Rough figures, taken from calculations and perturbed at random

Q: What does approximate DFT-HSE06 give for the (Cu_i–Ba_Hf) defect complex in monoclinic HfO2?
A: The double donor level (+/2+) above E_v is 1.29 eV.